Approximate values: calculated results with some random noise added.

According to approximate PBE0, the E(-2/-1) - E<sub>VBM</sub> for Ti substituting for Hf neighboring a Si antisite on the Hf site in HfSiO<sub>4</sub> (I4<sub>1</sub>/amd) equals 5.76 eV.
The approximate r²SCAN functional places the acceptor ionization energy (-1/0) for Be on B's site next to Mg on B's site in h-BN (P63/mmc) (remark: Be_B–Mg_B(0) has rearranged away from the named sites; Be_B–Mg_B(-1) has rearranged away from the named sites) at 0.79 eV.
For a N vacancy neighboring Hf substituting for Si in beta-Si<sub>3</sub>N<sub>4</sub> (P6<sub>3</sub>/m), approximate r²SCAN gives the acceptor ionization energy (-1/0) as about 2.1 eV.
Here the E(+1/+4) - E<sub>VBM</sub> for C substituting for N in wurtzite AlN (remark: C_N(+4) may not be converged) is given by approximate PBE0 as about 0.68 eV.
Method: approximate PBE0; property: E(0/+1) - E<sub>VBM</sub>; structure: F substituting for O neighboring Al substituting for Sc in cubic Sc<sub>2</sub>O<sub>3</sub> (Ia-3); value: 5.83 eV.
